Values estimated by a neural network for materials that may not exist (not simulated directly).

crystal; symmetry; case; functional; remark; result
arsenic(III) oxide; #62; -; ML-r²SCAN; without LO-TO splitting; highest-frequency Γ mode without LO–TO splitting 832 cm^-1
Ga2SbP; P-1; interstitial Sb; ML-r2SCAN with HSE06 band edges; further charges may be stable; acceptor level (0/1−) above Ev 0.60 eV
mercury cadmium zinc antimonide (HgCd2ZnSb4); #24; -; ML-r²SCAN; -; average lattice thermal conductivity κL at 300 K without isotope scattering (Boltzmann transport equation, r2SCAN) 1.06 W/(m·K)
fcc copper(100) covered by hexagonal YCu5(10-10), coincidence cell 2; -; -; ML-r2SCAN+rVV10; this method failed a lab check; work of separation (WoS) 3.17 J/m²